# Values estimated by a neural network

We ran ML-r²SCAN on trigonal Ca-La-Rh-Al compound CaLaRh2Al4 [P-3m1] and found that its ΔHf is -0.75 eV atom⁻¹.

We ran ML-r²SCAN+rVV10 on triclinic S2 Sb1 Tl1 [P-1] and found that its ΔHf is -0.40 eV atom⁻¹.

We ran ML-r²SCAN on monoclinic Ta-V-W compound Ta3VW6 [P21/m] and found that its ΔHf is -0.06 eV atom⁻¹.

When cubic cobalt iron nitride CoFe3N4 [P-43m] is calculated with ML-r²SCAN, the ΔHf is -0.04 eV atom⁻¹.

We ran ML-r²SCAN+U on rhombohedral calcium vanadium oxide Ca7VO8 [R-3m] and found that its ΔHf is -3.14 eV atom⁻¹.

When triclinic Be2 Cd1 O6 Se1 [P-1] is calculated with ML-r²SCAN+rVV10, the ΔHf is -1.80 eV atom⁻¹.

When LiAlAs4 [F222] is calculated with ML-r²SCAN+rVV10, the ΔHf is -0.36 eV atom⁻¹.

We ran ML-HSE06 on tetragonal As2 Ba2 Mg2 O1 [I4/mmm] and found that its ΔHf is -1.62 eV atom⁻¹.